According to ML-r²SCAN shifted to the HSE06 gap, InGdO<sub>2</sub> (C2/c) has a n(0) of 2.7. At the ML-hybrid DFT (HSE06) level, Mg3Nb2O8 (Cmce) shows a clamped-ion polarisability of 16 Å³ per formula unit. At the ML-DFT (r2SCAN) level, Sc<sub>2</sub>S (Cmcm) shows an elastic stiffness C44 of 46 GPa. At the ML-r²SCAN+rVV10 level, P63/mmc Ti2AlC(0001) on P4/mmm BaNb4O6(100) shows a smallest cross-interface atomic separation of 2.1 Å.